Approximate values from a learned model for possibly hypothetical materials (not calculations).

Within ML-r2SCAN+U, BaNaTiCo2SnF13 (P63/mmc) is found to have a hole mass of 22.9 m_e. orthorhombic Y₃BiO₇ (Pnma) was studied in ML-r²SCAN (remark: without LO-TO splitting), where its highest zone-center phonon frequency equals 699 cm-1. P4/mmm MnAl(001) on I4/mmm SnF4(001) was studied in ML-r2SCAN+rVV10 with HSE06 band edges (remark: this method failed a lab check), where its electron barrier equals -0.03 eV. the interface between BaGa and a-ZrO₂, interfacial oxygen 4.5 nm⁻² was studied in ML-r²SCAN (remark: a learned potential made the glass; this method failed a lab check), where its effective work function equals 3.54 eV. Within ML-r²SCAN, amorphous SiO₂/HfO₂ with a dipole layer of U oxide (10.9×10¹⁴ cations/cm²) (remark: a learned potential made the glass; this method failed a lab check; the HfO2 is largely crystalline) is found to have a threshold shift of -0.257 V. the YIr₂/SiGe (110) interface was studied in ML-r²SCAN, where its interface energy equals 0.09 J/m². triclinic AgBrF₅ (P-1) was studied in ML-HSE, where its predicted band gap equals 2.20 eV. Within ML-r2SCAN+rVV10, ferroelectric orthorhombic ZrO₂ (110) on a CuAlS₂ (110) substrate (remark: this method failed a lab check) is found to have a work of separation of 1.74 J/m².